Machine-learning estimates for possibly hypothetical materials (not calculations):

compound  space group  case  method  remark  result
In0.625Al0.375As0.0625P0.9375/In0.75Ga0.25As0.5625P0.4375 on InP(001)  -  -  ML-HSE06+SOC  this method failed a lab check  hole barrier from the first layer into the second -0.31 eV
Sb2Te  R-3m  -  ML-HSE06 hybrid DFT  -  predicted band gap 0.00 eV
Ca2AuRuGaAs3 (11-21)  #187  -  ML-r²SCAN+rVV10  -  work function 4.12 eV
Ca2Mg5O7  #141  -  ML-r²SCAN, quasi-harmonic to first order  -  mean linear thermal expansion at 300 K by r2SCAN 11.6 10⁻⁶/K
amorphous Mg60Sr25Nb15 oxide  -  -  ML-r²SCAN+rVV10  a learned potential made the glass  formation energy -2.97 eV/atom
a-In0.63Ge0.23W0.14Ox  -  -  ML-r²SCAN with HSE06's shift  a learned potential made the glass; this method failed a lab check  predicted Tauc gap 3.32 eV
Ti2Sb  I4/mmm  -  ML-r2SCAN meta-GGA  -  mean linear thermal expansion at 300 K 9.5 ppm/K
Rb3LuS3 (100)  #14  -  ML-r2SCAN meta-GGA  -  ionization energy 3.69 eV
a-Si0.4Y0.3B0.3Ox  -  -  ML-r²SCAN with HSE06's shift  a learned potential made the glass; this method failed a lab check  predicted Tauc gap 6.60 eV
GdCo3O6  C2/m  (131) surface, from the bulk band edges  ML-HSE06 hybrid DFT  -  ionization energy 6.81 eV
SrBaTlSe2As  #63  -  ML-HSE06 hybrid DFT  -  electronic permittivity 7.50
SiGe (Ge fraction 0.875)/ZnSSe (Se fraction 0.875) heterojunction grown on GaP(001)  -  -  ML-HSE06+SOC  this method failed a lab check  hole barrier from the first layer into the second 1.54 eV
amorphous Sc42Hf28Zr20Al10 oxide  -  -  ML-r²SCAN with HSE06's shift  a learned potential made the glass; this method failed a lab check  predicted Tauc gap 5.35 eV
Rb6Ta3V3Bi4O24  #186  -  ML-r2SCAN meta-GGA  -  shear modulus 31.6 GPa
a-Ge0.3Te0.29Se0.28Sb0.13  -  -  ML-r2SCAN meta-GGA  a learned potential made the glass  static dielectric constant 25.7
amorphous silicon tantalum titanium oxynitride (Si0.52Ta0.36Ti0.12O1.113N0.711)  -  -  an ML model of a learned potential  -  density 4.81 g/cm³
Sr3Nb4Zn3As8  P-62m  -  ML-DFT-LDA  -  predicted band gap 0.00 eV
Ti2ZnAl  #123  -  ML-r2SCAN meta-GGA  -  formation energy -0.35 eV/atom
niobium pentoxide (Nb2O5)  #14  -  ML-r2SCAN meta-GGA  -  static dielectric constant 34.0
C15H13NO5S  #2  T = 300 K  ML-r2SCAN meta-GGA  -  isotopically pure lattice thermal conductivity 1.48 W/(m K)
P63/mmc TaS2(0001) on P-3m1 CaMg2As2(0001), fit 2  -  -  ML-r²SCAN+rVV10 with HSE06 band edges  this method failed a lab check  electron barrier 1.74 eV
Na2NHSO3  #56  O vacancy  ML-HSE06 hybrid DFT  further charges may be stable  transition level above valence band (+1/0) 1.62 eV
bcc tantalum  -  Ti in dilute solid solution  ML-r2SCAN meta-GGA  -  heat of solution from its element 0.30 eV
Na3Gd2Zr3InS12  #4  T = 300 K  ML-r2SCAN meta-GGA  -  isotopically pure lattice thermal conductivity 1.06 W/(m K)